Surrogate-model predictions

With ML-predicted r2SCAN+rVV10, we obtain for ZrB2(0001) grown on HfMo2(111) an interface separation energy of 8.12 J/m2.
With ML-predicted r2SCAN+rVV10, we obtain for a Ba(110)/TiO2(001) (brookite structure) stack (remark: this method failed a lab check: a work of adhesion's change between two substrates) a work of interfacial separation per unit area of 1.71 J/m2.
Calculations on Mo3Ga(110) grown on Sr3SiO(100) with ML-predicted r2SCAN+rVV10 (remark: this method failed a lab check: work of separation) yield an interface separation energy of 2.36 J/m2.
With ML-predicted r2SCAN+rVV10, we obtain for a Zr(0001)/PdCoO2(01−12) (delafossite structure) stack (remark: this method has passed no lab check, and failed one on pairs that react) a work of interfacial separation per unit area of 4.18 J/m2.